Estimates for ideal, clean interfaces

surrogate r2SCAN+rVV10 gives a film of Sn (100) on PrCd (110) a work per unit area to separate the interface into two free surfaces of 1.68 J/m2.
surrogate r2SCAN+rVV10 predicts that a film of Ta₂AlC (0001) on MgB₂ (10-11) has a work per unit area to separate the interface into two free surfaces of 4.2 J/m2.
surrogate r2SCAN+rVV10 gives Amm2 KNbO3(100) on Pnnm Bi2O2S(110) a work per unit area to separate the interface into two free surfaces of 0.42 J/m2.
surrogate r2SCAN+rVV10 gives a film of PtGe₂ (010) on CsAgO (110) (remark: this method failed a lab check: work of separation) a work per unit area to separate the interface into two free surfaces of 0.54 J/m2.